formula; symmetry; system; functional; remark; result
Cmcm ScGe (111)/I41md NbAs (001) interface; -; -; ML-r2SCAN+rVV10; this method failed a lab check; work per unit area to separate the interface into two free surfaces 3.36 J m-2
VCo14Cu; P4/mmm; -; ML-r2SCAN; -; predicted band-gap energy 0.00 eV
Cs4Mg3F10; Cmce; (001) surface, from the bulk band edges; ML-HSE06; -; E_vac − E_VBM 8.34 eV
Sr0.5Pb0.5SnO3/SrSnO3 on YAl0.25Lu0.75O3(001); -; -; an ML model of a dielectric-dependent hybrid + SOC; this method failed a lab check; conduction band offset ΔE_c (positive if lower in the first layer) -0.03 eV
monoclinic Ge3SnTe6; P21/m; -; ML-r2SCAN+rVV10; -; free-carrier plasma frequency 1.73 eV
orthorhombic SiOF2; Pnna; -; ML-r2SCAN+rVV10; -; hole mass 8.3 m_0
tetragonal Ga13Co6Sb3Rh12; P-421c; -; ML-r2SCAN; -; free-carrier plasma frequency 2.71 eV
a-Al2O3-Ga2O3-ZrO2 (molar ratio 65.7:19.4:14.8); -; -; ML-r2SCAN; a learned potential made the glass; static dielectric constant ε_0 10.2